Properties predicted by machine learning:

Compound & Symmetry & Method & Result \\
\hline
Ti2NaN & P63/mmc & ML-r2SCAN & intraband plasma energy at the r2SCAN level 3.25 eV \\
LaNNi2P & Cmcm & ML-r2SCAN & plasma frequency 3.17 eV \\